This document contains no calculations or measurements, only machine-learned estimates of what each named method would give. Some random noise has been added.

[ML-predicted r²SCAN] The minimum segregation energy (interface minus semiconductor interior, at the most favourable site) for an interstitial Mn atom at the Hf0.5Zr0.5O1.45N0.36/Si (001) interface (remark: an idealized interface; a learned potential made the glass) is -0.5 eV.
Evaluating the interfacial segregation energy for O at an interstitial site sitting between the Ir2Si film and the Si (110) surface (remark: an idealized interface) with ML-predicted r²SCAN gives -1.38 eV.
Question: For the O_i defect at the TaC (rock salt)/Si (110) interface (remark: an idealized interface), what is the best-site segregation energy in ML-predicted r²SCAN? Answer: -0.21 eV.
For interstitial Hf at the interface of SiGe (001) with an overlayer of Ca0.8Ge0.2O1.2 (remark: an idealized interface; a learned potential made the glass), ML-predicted r²SCAN gives the dopant segregation energy (positive if the dopant prefers the semiconductor interior to every interface site) as -3.31 eV.
The ML-predicted r²SCAN functional places the bulk-to-interface transfer energy (dopant energy at the best interface site minus that in the semiconductor) for the V3Ge/SiGe (110) interface with the P-on-Si substitution (remark: an idealized interface) at -1.04 eV.
Density functional theory with ML-predicted r²SCAN puts the segregation energy (best interface site versus semiconductor bulk, negative values favour pile-up) for one As atom in place of a host Ge atom in the interfacial region of Ni2P (relaxed from COD 1537576)/Ge (001) (remark: an idealized interface) at -1.51 eV.
If ML-predicted r²SCAN is used for an interstitial N atom at the interface that Si (001) forms with Cu2As (remark: an idealized interface), the resulting interfacial segregation energy is about -0.38 eV.
[ML-predicted r²SCAN] The dopant segregation energy (positive if the dopant prefers the semiconductor interior to every interface site) for Nb on SiGe (110) with N at a site normally held by Si at the interface (remark: an idealized interface) is about -2.8 eV.
